cadmium beryllium telluride CdBe4Te5 [#119], point defect Gd_Cd
functional: an ML model of the study of a defect (r2SCAN+rVV10, against HSE06's band edges)
remark: further charges may be stable
formation energy of the defect with the Fermi level at mid-gap, under growth conditions that favour it: 2.11 eV

Ce2MgSi4Ir4Au4 [#162], (10-11) slab
functional: ML-r2SCAN meta-GGA
vacuum work function: 4.00 eV

amorphous Hf0.79Zr0.18Al0.03O1.1N0.59
functional: ML-r2SCAN+rVV10
remark: a learned potential made the glass
density: 9.02 g/cm^3

TaIr contact on SiGe(110)
functional: ML-r2SCAN with HSE06 band edges
remark: this method failed a lab check
Schottky barrier Φn: 0.68 eV